Estimates from a network trained on simulations for known or invented materials (not calculations)

Formula & Symmetry & Method & ε_∞ \\
\hline
InAsSeS3 & P1, triclinic & ML-r2SCAN & 5.8 \\